Estimates for ideal, clean interfaces

Crystal & Functional & Remark & Work of separation W$_{sep}$ [J m-2] \\
\hline
Pm-3m ScPt (110)/R-3m Ba$_{3}$As$_{2}$O$_{8}$ (01-12) & ML-predicted r2SCAN+rVV10 & this method failed a lab check: work of separation & 1.3 \\
Pm-3m YZn (110)/C2/m GaTe (20-1) & ML-predicted r2SCAN+rVV10 & this method failed a lab check: work of separation & 0.7 \\
P4/mmm MnGa (001)/P4$_{2}$/mnm SnO$_{2}$ (101) & ML-predicted r2SCAN+rVV10 & this method failed a lab check: work of separation & 3.4 \\
Pm-3m RuAl(100) on F-43m CdS(110) & ML-predicted r2SCAN+rVV10 & this method failed a lab check: work of separation & 2.6 \\
R-3m NaInS$_{2}$ (10-14)/F-43m ZnS (110) & ML-predicted r2SCAN+rVV10 & - & 0.6 \\
P-6m2 MoC(11-20) on Cmcm DyCl3(010) & ML-predicted r2SCAN+rVV10 & this method failed a lab check: work of separation & 0.7 \\
Im-3m Cr (100)/Fdd2 Ba$_{3}$P$_{4}$ (100) & ML-predicted r2SCAN+rVV10 & this method failed a lab check: work of separation & 2.2 \\
Ta (110) coating on Si-terminated CoSi (111) & ML-predicted r2SCAN+rVV10 & this method has passed no lab check, and failed one on pairs that react & 4.7 \\
Pnma Ni2Si(100) on Pm-3m LuPd(100) & ML-predicted r2SCAN+rVV10 & - & 4.2 \\
P21/m TiS3(10-1) on P41212 SiO2(001) & ML-predicted r2SCAN+rVV10 & - & 0.9 \\
Pm-3m HfRu(100) on I4/mmm In(110) & ML-predicted r2SCAN+rVV10 & - & 3.7 \\
Cmcm NiB (010)/Ia-3 Gd$_{2}$O$_{3}$ (110) & ML-predicted r2SCAN+rVV10 & this method failed a lab check: work of separation & 1.1 \\